Calculated results with some random noise added

We ran approximate DFT-HSE06 on a complex of a boron atom occupying a gallium lattice site and a tin atom occupying a gallium lattice site (B_Ga–Sn_Ga) in GaN and found that its binding energy (positive if they attract) (B_Ga(0) + Sn_Ga(+1) → B_Ga–Sn_Ga(+1)) is 0.16 eV.

When a complex of a carbon vacancy and a silicon vacancy (V_C–V_Si) in 4H-SiC [P6₃mc] is calculated with approximate DFT-HSE06 (remark: v_Si can rearrange into a lower defect), the binding energy (positive if they attract) (v_C(+1) + v_Si(-1) → v_C–v_Si(0)) is 4.03 eV.

We ran approximate DFT-HSE06 on interstitial hydrogen (Hᵢ) diffusion in monoclinic HfO₂ [P2₁/c] (charge state +1) and found that its migration barrier (within the (1 0 0) plane) is 0.29 eV.

When a complex of a boron atom occupying a silicon lattice site and an oxygen interstitial defect (B_Si–Oᵢ) in beta-Si₃N₄ [P6₃/m] is calculated with approximate DFT-HSE06 (remark: B_Si–O_i can rearrange into a lower defect), the binding energy (positive if they attract) (B_Si(-1) + O_i(0) → B_Si–O_i(-1)) is 0.62 eV.

We ran approximate DFT-HSE06 on Ca on Al's site next to Ca on Al's site in α-Al2O3 [R-3c] (remark: the host may rearrange around Ca_Al–Ca_Al(+2); the host may rearrange around Ca_Al–Ca_Al(+1)) and found that its transition level above valence band (+2/+1) is 0.53 eV.

When a complex of a carbon atom occupying an oxygen lattice site and a carbon atom occupying an oxygen lattice site (C_O–C_O) in cubic In₂O₃ is calculated with approximate DFT-HSE06 (remark: a level of C_O–C_O may be missing), the binding energy (positive if they attract) (C_O(+2) + C_O(+2) + 2 e⁻ → C_O–C_O(+2)) is 4.59 eV.

When a complex of a carbon atom occupying an oxygen lattice site and a carbon atom occupying an oxygen lattice site (C_O–C_O) in HfZrO₄ [Pc] (ordered mixed crystal) is calculated with approximate DFT-HSE06 (remark: the host may rearrange around C_O–C_O(+8); C_O–C_O(+8) may not be converged; the host may rearrange around C_O(+6); C_O(+6) may not be converged; a level of C_O–C_O may be missing), the binding energy (positive if they attract) (Fermi level at the host's own trapped hole's level) is -9.67 eV.

When a complex of a magnesium atom occupying a zinc lattice site and an oxygen vacancy (Mg_Zn–V_O) in InGaZnO₄ [P2/m] (ordered mixed crystal) is calculated with approximate DFT-HSE06, the binding energy (positive if they attract) (between neutral defects) is -0.02 eV.